Estimates, from a fitted model

NaCr2P2 is characterized by an ML-estimated Debye characteristic temperature of 221 kelvin.